# Output of a DFT surrogate for known or invented materials

We ran ML-r²SCAN on orthorhombic K2TiO3 (Cmce) (temp. 300 K) and found that its C_V per unit volume is 1.93 MJ/(m³ K).

When rhombohedral BaDy2ZrO6 (R3) (temp. 300 K) is calculated with ML-r²SCAN, the C_V per unit volume is 2.24 MJ/(m³ K).

When monoclinic Sr3MgGe2O8 (C2/c) (temp. 300 K) is calculated with ML-r²SCAN, the C_V per unit volume is 2.37 MJ/(m³ K).

We ran ML-r²SCAN on triclinic LuMoO4Br (P-1) (temp. 300 K) and found that its C_V per unit volume is 1.88 MJ/(m³ K).

When orthorhombic Sr3IrO5 (Pnnm) (temp. 300 K) is calculated with ML-r²SCAN, the C_V per unit volume is 2.34 MJ/(m³ K).

We ran ML-r²SCAN on Mg4Se3Te (R3m) (at 300 K) and found that its C_V per unit volume is 1.36 MJ/(m³ K).

When rhombohedral Cs2LiScI6 (R-3m) (temp. 300 K) is calculated with ML-r2SCAN+rVV10, the C_V per unit volume is 1.01 MJ/(m³ K).

When tetragonal Zr2CoPd4Sb4 (I-42m) (temp. 300 K) is calculated with ML-r²SCAN, the C_V per unit volume is 1.88 MJ/(m³ K).

When tetragonal Ca3Al8ZnTe16 (I-4) (temp. 300 K) is calculated with ML-r2SCAN+rVV10, the C_V per unit volume is 1.15 MJ/(m³ K).

When cubic AgSc5S8 (F-43m) (temp. 300 K) is calculated with ML-r2SCAN+rVV10, the C_V per unit volume is 1.71 MJ/(m³ K).

When orthorhombic Ca6InGa6N11 (Cmc2_1) (temp. 300 K) is calculated with ML-r²SCAN, the C_V per unit volume is 2.41 MJ/(m³ K).

When orthorhombic Cs2LiBi (Cmcm) (temp. 300 K) is calculated with ML-r2SCAN+rVV10, the C_V per unit volume is 0.96 MJ/(m³ K).

When tetragonal Sc2VO4(AsO4) (I-4m2) (temp. 300 K) is calculated with ML-r²SCAN, the C_V per unit volume is 2.59 MJ/(m³ K).

When triclinic SbO2 (P-1) (temp. 300 K) is calculated with ML-r²SCAN, the C_V per unit volume is 2.37 MJ/(m³ K).

We ran ML-r²SCAN on rhombohedral Sr6GdSc(BO3)6 (R-3) (temp. 300 K) and found that its C_V per unit volume is 2.25 MJ/(m³ K).

When orthorhombic La6Y2Ta2O17 (P2_12_12_1) (temp. 300 K) is calculated with ML-r²SCAN, the C_V per unit volume is 2.27 MJ/(m³ K).